Surrogate-model predictions

YNi$_{2}$ (100) [Fd-3m] deposited on LiCl (100) [Fm-3m] | ML-predicted r2SCAN+rVV10 (remark: this method failed a lab check: work of separation) | work of separation W$_{sep}$: 0.6 J m⁻²